A fitted model's guesses for known or invented materials (not first-principles results).

an ML model of a learned potential run on amorphous Si51La26Y23 oxide finished: specific mass = 4.18 g/cc
an ML model of a learned potential run on amorphous Si₀.₄₆Sc₀.₂₅Y₀.₁₉Ti₀.₁O₁.₇₈ finished: specific mass = 3.34 g/cc
an ML model of a learned potential run on amorphous Ge37Si9Se42Te12 finished: specific mass = 4.46 g/cc
an ML model of a learned potential run on amorphous silicon tantalum aluminum oxynitride (Si₀.₅₉Ta₀.₂₉Al₀.₁₂O₁.₄₄N₀.₄₃) finished: specific mass = 4.10 g/cc
an ML model of a learned potential run on amorphous Sb63Sc26Al11 oxynitride with 21% N finished: specific mass = 4.77 g/cc
an ML model of a learned potential run on amorphous Mg₀.₇₆Si₀.₂Ti₀.₀₄Ox finished: specific mass = 2.90 g/cc
an ML model of a learned potential run on amorphous silicon magnesium oxynitride (Si₀.₅₃Mg₀.₄₇O₁.₃₅₃N₀.₁₁₈) finished: specific mass = 2.65 g/cc
an ML model of a learned potential run on amorphous Mg₀.₃₈Al₀.₃₇Si₀.₁₇Ti₀.₀₈O₁.₄₃ finished: specific mass = 2.85 g/cc
an ML model of a learned potential run on amorphous Sb₀.₈₈Al₀.₁₂ finished: specific mass = 5.52 g/cc
an ML model of a learned potential run on amorphous Si₀.₅₆Sr₀.₃₆Sc₀.₀₈O₁.₆ finished: specific mass = 3.29 g/cc
an ML model of a learned potential run on amorphous silicon aluminum calcium oxynitride (Si₀.₄₁Al₀.₃Ca₀.₂₉O₁.₁₃₅N₀.₂₈₄) finished: specific mass = 2.94 g/cc
an ML model of a learned potential run on amorphous Si44Ta29La27 oxide finished: specific mass = 5.05 g/cc